README: all listed values are machine-learned estimates of what the stated method would give and should not be cited as calculations or measurements. Some random noise has been added.

Note on an added Al atom on top of the layer as a nearest neighbour of the B adatom in 1L-WS2: defect-pair binding energy (all species neutral, positive for attraction) with ML-predicted hybrid DFT (HSE06) is 1.7 eV.
The ML-predicted DFT (r2SCAN) interface segregation energy (lowest-energy interface site minus semiconductor bulk site) for the TaB2/Si(001) heterointerface hosting In on a host lattice site (remark: an idealized interface) is about -0.4 eV.
In the ML-predicted r2SCAN+rVV10 description of scheelite-type HfGeO4(001) coated with Sn(100), with S impurities at 2.1e14 cm⁻² at the boundary (remark: this method failed a lab check: a work of adhesion's change between two substrates), the interfacial work of separation is 0.5 J/m2.
If ML-predicted hybrid DFT (HSE06) is used for a single C2V defect in diamond-cubic Ge (Fd-3m) with the Mo_i defect attached (remark: all defects neutral), the resulting interstitial-to-cluster binding energy is about 4.6 eV.
For the Al(111)/B-terminated aluminium diboride-type TaB2(0001) junction incorporating B impurities at 1.0e15 cm⁻² (remark: this method has passed no lab check, and failed one on pairs that react), the relaxed work of separation expected from ML-predicted r2SCAN+rVV10 is about 2.3 J/m2.
The dopant segregation energy for vanadium at an interstitial site at an interface site in the HfGe (FeB type)/Si(110) stack (remark: an idealized interface), according to ML-predicted DFT (r2SCAN), is about -2.47 eV.
The ML-predicted hybrid DFT (HSE06) number for the pair binding energy (neutral defects, energy cost of separating the pair) of the Y$_\text{Ge}$-N$_\text{Ge}$ associate in α-germanium is about 3.2 eV.
For the binding energy (positive if they attract) (between neutral defects) for the Li_i-H_i complex in quartz (SiO2) (P3221), the ML-predicted hybrid DFT (HSE06) value is about 0.76 eV.
The pair binding energy (positive if bound) for neutral defects obtained with ML-predicted hybrid DFT (HSE06) for a hafnium–sodium defect pair (Hf(i)–Na(i)) in ceria (CeO2) is 0.7 eV.
The work of separation (relaxed, with the impurity staying on whichever surface gives the lower energy) obtained with ML-predicted DFT (r2SCAN) for Ta(110) on HfO2(001) (baddeleyite type) with 13.9 Cl atoms per square nanometre trapped beneath the film (remark: not checked against measurements) is about 0.3 J/m2.
For a film of Pt(111) on GeO2(101) (rutile type) with H at a dose of 1.3e15 cm^-2 at the interface (remark: this method failed a lab check: a work of adhesion's change between two substrates), the ML-predicted r2SCAN+rVV10 relaxed separation energy per unit area is 0.60 J/m2.
The table lists the ML-predicted hybrid DFT (HSE06) E_bind for neutral pair from neutral constituents (> 0 is attractive) for the H_i–B_i complex in rutile (titania) as 0.43 eV.
Evaluating the incremental interstitial binding energy for a vacant site bordered by two Al in substitutional positions in Si with the Pd interstitial attached (remark: all defects neutral) with ML-predicted hybrid DFT (HSE06) gives 3.0 eV.
Next is Se on Ge's site next to Se on Ge's site in diamond-cubic Ge (Fd-3m), where ML-predicted hybrid DFT (HSE06) puts the pair binding energy for neutral pair from neutral constituents (energy cost of separating the pair) at 1.9 eV.
For a Ti_i-Zn_i pair in ceria (CeO2), the binding energy (positive if they attract) (between neutral defects) at the ML-predicted hybrid DFT (HSE06) level of theory is 0.8 eV.
At the ML-predicted DFT (r2SCAN) level, the interfacial segregation energy for the vanadium interstitial at the junction of Nb3Ge and SiGe(110) (remark: an idealized interface) is about -2.12 eV.
Note that the ML-predicted r2SCAN+rVV10 work of separation (relaxed separated slabs minus the joined interface, per unit area, with the impurity on its preferred side) for the Ce(111)/rock salt-type ZrC(001) junction incorporating 13.6 atoms of O per square nanometre (remark: this method has passed no lab check, and failed one on pairs that react) is 1.4 J/m2.
The work of separation after relaxation for Sc(0001) deposited over 12.4 O atoms per square nanometre on In2O3(110) (bixbyite type) (remark: this method failed a lab check: a work of adhesion's change between two substrates), according to ML-predicted r2SCAN+rVV10, is 5.1 J/m2.
